Formula & Symmetry & Theory & Highest plasma frequency [eV] \\
\hline
monoclinic Li2Hf5Nb5Al3 & P2 & ML-r²SCAN & 2.77 \\